Estimates, from a fitted model

-- ML-estimated electron affinity of IF (iodine monofluoride) is 5.54 eV